Output of a DFT surrogate for possibly hypothetical materials (not simulated directly)

scandium oxychloride (ScOCl) (Pmmn) by ML-r2SCAN+rVV10 => estimated band gap 4.7 eV